# Values estimated by a neural network for materials that may not exist (not calculations)

ML-r2SCAN with HSE06 band edges run on orthorhombic Ca₂ZrS₄ in #62, sulfur antisite on the zirconium site, Δμ at the growth limit of lowest defect ΔHf (remark: further charges may be stable) finished: formation energy with Fermi level in mid gap = 2.05 eV
ML-r2SCAN+rVV10 with HSE06 band edges run on P-3m1 SiTe2(01-11) on Fm-3m MgO(100), fit 2 (remark: this method failed a lab check) finished: electron barrier = 5.06 eV